Surrogate-model predictions

compound; functional; remark; work of separation [J m⁻²]
F-43m GaAs(111)A on P4/nmm LaOF(101); estimated r2SCAN+rVV10; -; 1.13
Fm-3m Au(100) on Pm-3m TmIn3(100); estimated r2SCAN+rVV10; -; 2.58
C2/c Cu6Sn5(001) on Pm-3m HoHg(100); estimated r2SCAN+rVV10; -; 2.76
P-3m1 Ta2C(10-10) on Pnma InSbS3(001); estimated r2SCAN+rVV10; this method failed a lab check: work of separation; 3.6
Im-3m V(100) on P63/mmc Ti2GaC(0001); estimated r2SCAN+rVV10; -; 3.84
Fd-3m LuRh2(111) on P63/mmc AlTi4N3(0001); estimated r2SCAN+rVV10; -; 5.61
Fd-3m LaNi2(100) on Fm-3m ZrN(100); estimated r2SCAN+rVV10; -; 2.12
P-3m1 HfTe2(0001) on Pnma CoB(001); estimated r2SCAN+rVV10; -; 0.96
R-3m Bi3Se4(0001) on P2/c YTaO4(010); estimated r2SCAN+rVV10; this method failed a lab check: work of separation; 0.34
F-43m AlP(110) on R-3 La4Ti3O12(0001); estimated r2SCAN+rVV10; -; 0.73
Pm-3m ZrRu(110) on I-42d AgAlTe2(103); estimated r2SCAN+rVV10; this method failed a lab check: work of separation; 2.18
Fm-3m Pt(100) on Pm-3m RuAl(100); estimated r2SCAN+rVV10; -; 4.83
Pnma LaYO3(100) on I4mm Pb2ZrTiO6(100) [perovskite (110)]; estimated r2SCAN+rVV10; -; 2.53
P6_3/mmc Re(10-11) on Pnma NiGe(001); estimated r2SCAN+rVV10; -; 3.8
I-42d CuGaS2(101) on I-42d AgGaS2(110); estimated r2SCAN+rVV10; -; 0.55
P6_3/mmc Sm(0001) on P4/mmm MnPd(110); estimated r2SCAN+rVV10; -; 2.73